{"formula": "tetragonal LiGaSiSe₄(103) slab", "sg": "I-4", "xc": "ML-RPBE", "adsorption energy of O by RPBE [eV]": 0.86}
{"formula": "SiGe(100) covered by HfH₂", "xc": "ML-r2SCAN with HSE06 band edges", "remark": "this method failed a lab check", "electron barrier [eV]": 0.49}
{"formula": "orthorhombic CuMn₂Fe₃(PO₄)₆", "sg": "Pmmm", "xc": "ML-r2SCAN+U and HSE06", "static permittivity": 9.5}
{"formula": "hexagonal Ba₃WN₃(10-10) slab", "sg": "P6₃/m", "xc": "ML-DFT-r2SCAN", "adsorption energy of CO by r2SCAN [eV]": -1.50}
{"formula": "Ba2MnAlN3", "sg": "Cmce", "xc": "ML-DFT-r2SCAN", "mean electron mass [m_e]": 1.37}
{"formula": "monoclinic GeIrSe", "sg": "P2₁", "case": "Br substitutional on Se, in the growth that favours it most", "xc": "ML-r2SCAN with HSE06 band edges", "remark": "further charges may be stable", "formation energy with Fermi level in mid gap [eV]": 1.45}
{"formula": "orthorhombic Cs₃Li₃VFe₅S₁₀", "sg": "Cmce", "xc": "ML-r2SCAN+rVV10", "remark": "without LO-TO splitting", "top optical phonon [cm-1]": 441}
{"formula": "monoclinic Ca₃Cu₄Ga₂", "sg": "C2/m", "xc": "ML-DFT-r2SCAN", "bulk modulus [GPa]": 57}
{"formula": "Ba2ZnBr6", "sg": "Cmce", "case": "(311) surface, from the bulk band edges", "xc": "ML-DFT-r2SCAN", "ionization energy [eV]": 6.85}
{"formula": "amorphous Ge34Sb12Se35B19", "xc": "ML-r2SCAN+D3", "remark": "a learned potential made the glass", "predicted gap without tail states [eV]": 1.38}
{"formula": "C15H16Cl2O", "sg": "Pnna", "xc": "ML-DFT-HSE06", "predicted band gap [eV]": 4.36}
{"formula": "two-layer TaNi₂S₂", "xc": "ML-r2SCAN+rVV10", "remark": "this method failed a lab check", "work of separation [J/m²]": 0.379}
{"formula": "Ga₀.₅In₀.₅As–Al₀.₅₆₂₅In₀.₄₃₇₅As heterointerface on a (001) InAs₀.₅P₀.₅ substrate", "xc": "ML-HSE06 with spin–orbit coupling", "remark": "this method failed a lab check", "hole barrier from the first layer into the second [eV]": 0.28}
{"formula": "amorphous Zn–Sn–B–O (31.14 at.% Zn, 11.84 at.% Sn, 0.88 at.% B and 56.14 at.% O)", "xc": "ML-DFT-r2SCAN", "remark": "a learned potential made the glass", "static dielectric constant": 13.9}
{"formula": "Zr2Sc2Co8Ni8W", "sg": "F-43m", "xc": "ML-DFT-r2SCAN", "energy of formation [eV/atom]": -0.19}
{"formula": "Ba₃Tc electrode on ZrO₂", "xc": "ML-DFT-r2SCAN", "remark": "a learned potential made the glass; this method failed a lab check", "effective work function [eV]": 3.53}